# Learned estimates of DFT results (not simulated directly)

| formula | functional | valence band offset ΔEv (positive if lower in CuAlTe₂) [eV] |
|---|---|---|
| PbF₂ (110) (Fm3̄m) on a CuAlTe₂ (110) (I4̄2d) substrate | ML-r²SCAN+rVV10 with HSE06 band edges | -3.31 |